# Neural-network predictions for materials that may not exist

ML-r²SCAN run on Ca₃Pm₃CsCrSbN [P4mm], (110) surface finished: workfunction = 2.4 eV
ML-r²SCAN run on Zn₂Be₃Sb₂O₂ [I4/mmm], (101) surface finished: workfunction = 4.5 eV